Estimated by a model fitted to DFT

W at a site normally held by Hf directly beside the Ti_Hf substitutional defect in monoclinic HfO2 was studied in ML-estimated HSE06, where its binding energy in the neutral charge state equals 0.12 eV. Within surrogate HSE06, the nearest-neighbour pair of one Ca atom in place of a host Al atom and Sr at a site normally held by Al in wurtzite AlN is found to have an equilibrium binding energy at the conduction band's bottom of -0.49 eV. Within ML-predicted HSE06, one Sn atom in place of a host Ga atom next to In occupying one Ga site in cubic GaAs is found to have a complex binding energy, In_Ga(0) + Sn_Ga(+1) → In_Ga–Sn_Ga(+1) of -0.02 eV. Li on Ga's site next to Ni on Ga's site in wurtzite GaN was studied in ML-HSE06 (remark: shallow levels aren't counted), where its ε(0/-1) − E_V equals 0.84 eV.